Approximate values from a learned model for materials that may not exist (not first-principles results):

Formula & Symmetry & Method & Refractive index at 589 nm (along c) \\
\hline
Ra2OTe & Pmn21 & ML-r²SCAN+rVV10 shifted to the HSE06 gap & 2.34 \\
Cu2Mn3Ti(PO4)6 & P1 & ML-r²SCAN+U shifted to the HSE06 gap & 1.98 \\
germanium tetrafluoride & I41/amd & ML-r²SCAN shifted to the HSE06 gap & 1.46 \\
Cs2CeAsS3Cl2 & Pnma & ML-r²SCAN shifted to the HSE06 gap + spin-orbit coupling & 1.93 \\
CuBaGe & Pm & ML-r²SCAN shifted to the HSE06 gap & 3.61 \\
KCdScF6 & P-31c & ML-r²SCAN shifted to the HSE06 gap + spin-orbit coupling & 1.41 \\
Rb4HfO4 & I-42m & ML-r²SCAN shifted to the HSE06 gap & 1.69 \\
PbZrS3 & Pnma & ML-r²SCAN shifted to the HSE06 gap & 3.22 \\
Cs2TiO2Te & Cmcm & ML-r²SCAN shifted to the HSE06 gap & 2.44 \\
KCdScBr6 & P-31c & ML-r²SCAN shifted to the HSE06 gap + spin-orbit coupling & 1.86 \\
LiBiF4 & I41/a & ML-r²SCAN shifted to the HSE06 gap & 1.71 \\
K2TiCd3I7Br2 & Cm & ML-r²SCAN+rVV10 shifted to the HSE06 gap & 2.08 \\
SmMgPO & R-3m & ML-r²SCAN shifted to the HSE06 gap & 2.77 \\
Ca4AsS2Cl & I4/mmm & ML-r²SCAN shifted to the HSE06 gap & 2.50 \\
BaAg2Se2 & P-3m1 & ML-r²SCAN shifted to the HSE06 gap & 2.93 \\
NaLi6(BO3)2F & Pnma & ML-r²SCAN shifted to the HSE06 gap & 1.52 \\